Rough figures, taken from calculations and perturbed at random

With approximate r2SCAN, we obtain for N_C–V_C pair [+2] in SiC (F-43m) (3C, unpaired electrons: 1) a long-range migration barrier (in all three dimensions) of 5.03 eV.